At the ML-r2SCAN meta-GGA level, Fe2Ga9Zn in P4/mmm shows a magnetisation of 0.01 T.
At the ML-r2SCAN meta-GGA level, ScCr2Si2 in I4/mmm shows a permittivity at 633 nm (ε2) of 24.
At the ML-r2SCAN meta-GGA level, ScZn in Pbam shows a bulk over shear modulus of 1.7.
According to ML-r2SCAN meta-GGA, Mg12GaPd3 in P3m1 has a lowest plasma frequency of 4.7 eV.